melt-quenched amorphous (SiO₂)₀.₆₇₇(TiO₂)₀.₂₉₇(Nb₂O₅)₀.₀₂₆ by ML-r²SCAN with HSE06's shift (remark: a learned potential made the glass; this method failed a lab check) → estimated optical band gap Eg from the Tauc plot 4.8 eV
melt-quenched amorphous (PbO)₀.₇₅(Ga₂O₃)₀.₁₅₆(Bi₂O₃)₀.₀₉₄ by ML-r²SCAN with HSE06's shift (remark: a learned potential made the glass; this method failed a lab check) → estimated optical band gap Eg from the Tauc plot 2.8 eV
melt-quenched amorphous (Ta₂O₅)₀.₅₅₂(MgO)₀.₄(Nb₂O₅)₀.₀₄₈ by ML-r²SCAN with HSE06's shift (remark: a learned potential made the glass; this method failed a lab check) → estimated optical band gap Eg from the Tauc plot 4.7 eV
melt-quenched amorphous (Al₂O₃)₀.₄₃₉(TiO₂)₀.₃₆(HfO₂)₀.₂₀₁ by ML-r²SCAN with HSE06's shift (remark: a learned potential made the glass; this method failed a lab check) → estimated optical band gap Eg from the Tauc plot 4.4 eV